A fitted model's guesses.

When Re2B in Pnma is calculated with ML-r2SCAN meta-GGA, the mean linear thermal expansion at 300 K is 5.0 ppm/K. We ran ML-r²SCAN+rVV10 on a neutral Te vacancy in Cd2SiTe4 in I-4 (Te-rich) and found that its formation energy is 2.11 eV. When AgIn<sub>3</sub>O<sub>2</sub>(PO<sub>4</sub>)<sub>2</sub> in P1, No. 1 is calculated with ML-r2SCAN meta-GGA, the bulk modulus is 108 GPa. We ran ML-r2SCAN meta-GGA on the (10-1) AlSi<sub>2</sub>ON<sub>3</sub> surface in P2<sub>1</sub>/m, No. 11 and found that its ionization energy is 5.87 eV. When pyrite-type RuTe<sub>2</sub>(110) with an orthorhombic Pd<sub>3</sub>S(001) overlayer is calculated with ML-r²SCAN+rVV10 with HSE06 band edges (remark: this method failed a lab check), the electron barrier is -0.20 eV. We ran ML-r2SCAN meta-GGA on CaAl<sub>4</sub>S<sub>7</sub> in Pmn2<sub>1</sub>, No. 31 and found that its electronic permittivity by r2SCAN is 4.16. When an Al-for-Ti substitution (Al<sub>Ti</sub>) in barium orthotitanate in P2<sub>1</sub>/c, No. 14 is calculated with ML-r²SCAN with HSE06 band edges (remark: further charges may be stable), the transition level above valence band (0/-1) is 1.35 eV. We ran ML-r²SCAN+rVV10 on C<sub>12</sub>H<sub>8</sub>Br<sub>2</sub>S<sub>2</sub>O<sub>2</sub>Os in Pc, No. 7 and found that its hole mass is 8.8 m_e. We ran ML-r²SCAN+rVV10 on the orthorhombic Bi<sub>2</sub>SiO<sub>5</sub>(110)/tetragonal AlInAs<sub>2</sub>(100) [zincblende (110)] interface (remark: this method failed a lab check) and found that its work of separation is 1.47 J/m². When K₂ThF₆ in Immm, #71 is calculated with ML-r2SCAN meta-GGA, the hole mass is 8.4 m_e. When β-AlGaO3/β-In0.25Ga1.75O3 on β-Al0.75Ga1.25O3(−201) is calculated with an ML model of a dielectric-dependent hybrid+SOC (remark: this method failed a lab check), the hole barrier from the first layer into the second is -0.39 eV. We ran ML-r2SCAN meta-GGA on the a-SiO<sub>2</sub>/a-HfO<sub>2</sub> heterostructure with a ternary oxide interlayer of 50 cation% Ce and 50 cation% Sc (remark: a learned potential made the glass; this method failed a lab check; the HfO2 is largely crystalline) and found that its threshold shift is -0.382 V.